Estimated by a model fitted to DFT

Q: What does ML-predicted r2SCAN meta-GGA give for Ta migration by the interstitial mechanism in SiC (P63mc) (4H, charge +3)?
A: The migration barrier is 2.27 eV.